ML-r2SCAN+rVV10 predicts that a Ni (001)/HfC (001) stack (remark: this method failed a lab check) has a work of separation of 3.36 J/m².

ML-r2SCAN+rVV10 gives monolayer phosphorene on Cu3Au(111) a unrelaxed work of separation of 1.22 J/m².

ML-r2SCAN+U and HSE06 predicts that monoclinic Mn2P2O7 (manganese pyrophosphate) [#12] has a static dielectric constant of 9.7.

ML-DFT-r2SCAN predicts that orthorhombic potassium lithium copper hydride K2LiCuH4 [#70] has an electronic permittivity of 3.34.

ML-DFT-r2SCAN predicts that Ag β-alumina (AgAl11O17) has a predicted band gap of 3.82 eV.

ML-r2SCAN+rVV10 predicts that triclinic B2PO2F10 [#2] has a hole mass of 33 m_e.

ML-HSE06 with spin–orbit coupling predicts that the Si0.6875Ge0.1875Sn0.125–SiGe (Ge fraction 0.03125) heterointerface grown on Si(110) (remark: this method failed a lab check) has a hole barrier from the first layer into the second of 0.65 eV.

ML-r2SCAN with HSE06 band edges predicts that Eu_Sr in tetragonal Sr2TeF2 [#139] (remark: further charges may be stable) has a transition level above valence band (+1/0) of 0.65 eV.

ML-DFT-r2SCAN gives tetragonal iron copper nickel phosphide Fe6CuNiP4 [#123] a predicted band gap of 0.00 eV.

ML-r2SCAN+rVV10 predicts that amorphous 59SiO2·22SrO·19ZnO (remark: a learned potential made the glass) has a density of 3.31 g/cm³.

ML-DFT-r2SCAN predicts that the triclinic Sb3Ca4ScW8O32 (0 0 1) surface [#2] has an ionization potential of 4.72 eV.

ML-DFT-r2SCAN predicts that a film of crystalline AlV on HfO2, with 7 interfacial O atoms per nm² (remark: a learned potential made the glass) has a unrelaxed work of separation of 2.64 J/m².

ML-r2SCAN+rVV10 with HSE06 band edges gives I-42m Cu2HgSiTe4(001) on Pm-3m BaSnO3(100) a valence offset (film less substrate) of 1.81 eV.

ML-r2SCAN+rVV10 with HSE06 band edges gives a Na (110)/SrSnO3 (001) stack an electron barrier of -0.16 eV.

ML-DFT-r2SCAN predicts that P and La on each other's sites in tetragonal La4V3PO16 [#99] (charge: 0) has an energy to exchange two nearby atoms of 5.73 eV.

ML-r2SCAN+rVV10 predicts that C18H18N4S2 [C2] has an electron effective mass of 4.7 m_e.